Values estimated by a neural network for real and hypothetical materials (not simulated directly):

Calculations on the (1 1 0) face of strontium magnesium titanium oxide (SrMgTiO4) [P4/nmm, no. 129] with ML-r²SCAN+rVV10 yield a surface energy per unit area of 1.17 J/m^2.